Surrogate-model predictions

| compound | functional | remark | work of separation [J/m²] |
|---|---|---|---|
| NdAlO3 (11-20) with an IrO2 (100) overlayer | ML-predicted r²SCAN+rVV10 | this method failed a lab check: work of separation | 3.01 |
| Pd (001)–polar orthorhombic hafnia-structured ZrO2 (100) interface | ML-predicted r²SCAN+rVV10 | this method failed a lab check: a work of adhesion's change between two substrates | 1.35 |
| Fm-3m Pd(100) on P-3m1 Nd2O3(01-11) | ML-predicted r²SCAN+rVV10 | this method failed a lab check: work of separation | 1.61 |
| Fm-3m BaSe(100) on P42/mnm ZnF2(100) | ML-predicted r²SCAN+rVV10 | - | 0.75 |
| hexagonal La (0001) with a MnPd (110) overlayer | ML-predicted r²SCAN+rVV10 | - | 2.73 |
| Co2B (101) with a V3B4 (110) overlayer | ML-predicted r²SCAN+rVV10 | - | 4.3 |
| P4/mmm FePt(100) on Fm-3m NaCl(100) | ML-predicted r²SCAN+rVV10 | this method failed a lab check: work of separation | 0.58 |
| rhombohedral InSe (0001) with a NiMnSb (111) overlayer | ML-predicted r²SCAN+rVV10 | this method failed a lab check: work of separation | 1.46 |
| P6/mmm ThNi2(10-11) on I4/mcm CoSn2(110) | ML-predicted r²SCAN+rVV10 | - | 2.63 |
| TaAs (103) with a VN (100) overlayer | ML-predicted r²SCAN+rVV10 | - | 1.15 |
| CuInSe2 (101) with an Yb (100) overlayer | ML-predicted r²SCAN+rVV10 | this method failed a lab check: work of separation | 1.97 |
| YPt3 (100) with a TmIn3 (100) overlayer | ML-predicted r²SCAN+rVV10 | - | 3.82 |
| I4/mmm Pt2Si(100) on R-3m KLaO2(0001) | ML-predicted r²SCAN+rVV10 | this method failed a lab check: work of separation | 0.53 |
| KErTe2 (10-14) with a Cu (110) overlayer | ML-predicted r²SCAN+rVV10 | this method failed a lab check: work of separation | 1.19 |
| P63/mmc La(0001) on P4/mmm NbRu(101) | ML-predicted r²SCAN+rVV10 | - | 3.02 |
| OsSi (100) with a Ca3SnO (100) overlayer | ML-predicted r²SCAN+rVV10 | - | 2.03 |
| TiS3 (10-1) with a Pt3Ge (112) overlayer | ML-predicted r²SCAN+rVV10 | this method failed a lab check: work of separation | 1.28 |
| P63/mmc Ru(10-10) on I4/m Nb21S8(100) | ML-predicted r²SCAN+rVV10 | - | 4.48 |
| BaBiO3 (010) with a CoO (100) overlayer | ML-predicted r²SCAN+rVV10 | - | 1.2 |
| Y5Si3 (0001) with a Mn2Au (110) overlayer | ML-predicted r²SCAN+rVV10 | - | 2.36 |
| CuPd (110)–Si-ended Mo5Si3 (110) interface | ML-predicted r²SCAN+rVV10 | this method has passed no lab check, and failed one on pairs that react | 3.58 |
| Os (0001) with a Ta3Al2C (110) overlayer | ML-predicted r²SCAN+rVV10 | - | 4.9 |
| Ta (110) with a NbB (001) overlayer | ML-predicted r²SCAN+rVV10 | - | 4.71 |
| P63/mmc Mg(10-11) on Fm-3m NdTe(100) | ML-predicted r²SCAN+rVV10 | - | 0.91 |
| Zn (0001)–RhSi (110) interface | ML-predicted r²SCAN+rVV10 | this method has passed no lab check, and failed one on pairs that react | 1.92 |
| Au (111) with a ScNi2 (111) overlayer | ML-predicted r²SCAN+rVV10 | - | 3.48 |
| Au (111)–Bi2O3 (−101) interface | ML-predicted r²SCAN+rVV10 | this method failed a lab check: a work of adhesion's change between two substrates | 0.76 |
| Pm-3m KHgF3(110) on P21/m HfSe3(001) | ML-predicted r²SCAN+rVV10 | - | 0.29 |
| P63/mmc MoTe2(0001) on I41/amd YPO4(100) | ML-predicted r²SCAN+rVV10 | - | 0.38 |
| Fm-3m Ag(111) on Fm-3m Pd(111) | ML-predicted r²SCAN+rVV10 | - | 3.01 |
| Si (111) with a Pt2B (0001) overlayer | ML-predicted r²SCAN+rVV10 | this method failed a lab check: work of separation | 3.52 |
| Cu(001) on Nb2C(0001) (anti-CdI2 structure) | ML-predicted r²SCAN+rVV10 | this method has passed no lab check, and failed one on pairs that react | 4.18 |